Learned estimates of DFT results for materials that may not exist

With ML-r2SCAN, we obtain for AuZn4Ga in #140 a volume-normalized absorption cross section of a small nanosphere in water (700–1350 nm) of 2.6 μm²/μm³.
Calculations on Ca2NiZn2 in #65 with ML-r2SCAN yield an ε2^inter(0.75 eV) of 38.
With ML-r2SCAN, we obtain for the (0001) surface of Mn2Rh2C in P-3m1 a tensile surface stress τ averaged over in-plane directions of 2.5 N/m.
Calculations on Li3UAl8Cu4S16 in I-42m with ML-r2SCAN yield a me* along c of 0.8 m_0.
With ML-r2SCAN+U, we obtain for Ra3Mn2O7 in #139 an energy advantage of parallel spin alignment over the best alternative arrangement of -26 meV per magnetic atom.
With ML-r2SCAN, we obtain for Y6Mn3Al12Fe5Ni7 in #38 a λ_dip (reflectance) of 488 nm.
Calculations on Si18H18Te4 in #14 with ML-r2SCAN + spin-orbit coupling yield a CB spin splitting of 0 meV.
Calculations on Ge2MnRh3 in Cmmm with ML-r2SCAN yield a C11 of 298 GPa.
Calculations on C4O2F12 in #14 with ML-r2SCAN+rVV10 yield a cell volume per atom of 11 Å3/atom.
With ML-r2SCAN, we obtain for Bi5Sc3O12 in #217 a crystal binding energy relative to isolated atoms of 5.1 eV atom⁻¹.
With ML-r2SCAN shifted to the HSE06 gap, we obtain for Sn2HgGeSeS3 in #8 a predicted absorption onset energy minus bandgap of 0.31 eV.
With ML-r2SCAN, we obtain for CaZnS2 in #36 a largest energy harvesting figure of merit e31,f²/ε of 10.0 GPa.